Surrogate-model predictions

Compound  Symmetry  Case  Functional  Result
zinc-blende gallium arsenide  F4̄3m  As-on-Ga antisite adjacent to a Ga-site vacancy  ML-HSE06  binding energy (positive if they attract) (As_Ga(+1) + v_Ga(-2) → As_Ga–v_Ga(-1)) 1.47 eV
diamond cubic Si  Fd-3m  Te on Si's site next to interstitial Na  ML-estimated HSE06  binding energy (positive if they attract) (Te_Si(+1) + Na_i(+1) → Te_Si–Na_i(+2)) -0.23 eV
low quartz (silica)  -  substitutional C on the Si site adjacent to a N interstitial defect  ML-estimated HSE06  binding energy (positive if they attract) (Fermi level at mid-gap) 1.27 eV
theta-alumina  C2/m  substitutional Ga on the Al site adjacent to a Ni interstitial defect  ML-predicted HSE06  binding energy (positive if they attract) (Fermi level at mid-gap) 0.06 eV
polar orthorhombic hafnium oxide  Pca2₁  substitutional N on the O site adjacent to a vanadium interstitial defect  surrogate HSE06  binding energy (positive if they attract) (N_O(-1) + vanadium_i(-2) → N_O–vanadium_i(-3)) -0.03 eV
bixbyite In2O3  Ia-3  I on O's site next to interstitial H  ML-HSE06  binding energy (positive if they attract) (I_O(+3) + H_i(+1) → I_O–H_i(+4)) -0.8 eV
4H-silicon carbide  -  substitutional Sb on the C site adjacent to a Be interstitial defect  ML-HSE06  binding energy (positive if they attract) (Sb_C(+1) + Be_i(+2) → Sb_C–Be_i(+3)) -0.62 eV
cubic zinc selenide  -  substitutional Ti on the Zn site adjacent to a F interstitial defect  surrogate HSE06  binding energy (positive if they attract) (between neutral defects) 2.01 eV
alpha-tin monoxide  -  substitutional P on the Sn site adjacent to substitutional W on the Sn site  ML-estimated HSE06  binding energy (positive if they attract) (Fermi level at the valence band's top) -0.11 eV
h-BN  P63/mmc  Fe on B's site next to interstitial O  surrogate HSE06  binding energy (positive if they attract) (Fe_B(0) + O_i(0) → Fe_B–O_i(0)) 1.15 eV
wurtzite AlN  P63mc  As on Al's site next to Mn on Al's site  estimated HSE06  binding energy (positive if they attract) (As_Al(+2) + Mn_Al(-1) → As_Al–Mn_Al(+1)) 1.27 eV
wurtzite GaN  P63mc  C on Ga's site next to Ca on Ga's site  estimated HSE06  binding energy (positive if they attract) (C_Ga(+1) + Ca_Ga(-1) → C_Ga–Ca_Ga(0)) 1.17 eV